Surrogate-model predictions

With estimated DFT-HSE06, we obtain for a Be dopant on a Sr site adjacent to a Ni dopant on a Sr site (BeSr–NiSr) in antiferrodistortive strontium titanate a binding energy of the complex for Be_Sr^× + Ni_Sr^× -> (Be_Sr–Ni_Sr)^× (positive if bound) of 0.14 eV.

With surrogate DFT-HSE06, we obtain for a Mg dopant on an In site adjacent to a Sc dopant on an In site (MgIn–ScIn) in InP (indium phosphide) a binding energy of the complex for EF at midgap (positive if bound) of -0.02 eV.

With ML-estimated DFT-HSE06, we obtain for a Fe dopant on a Zn site adjacent to a vacant Zn site (FeZn–VZn) in ZnTe (zinc telluride) a binding energy of the complex for Fe_Zn^× + Va_Zn′ -> (Fe_Zn–Va_Zn)′ (positive if bound) of 0.3 eV.

Calculations on a vacancy of O next to interstitial Fe in hexagonal La2O3 [P-3m1] with ML-estimated DFT-HSE06 yield a binding energy of the complex for Va_O^•• + Fe_i^•• -> (Va_O–Fe_i)^•••• (positive if bound) of -0.18 eV.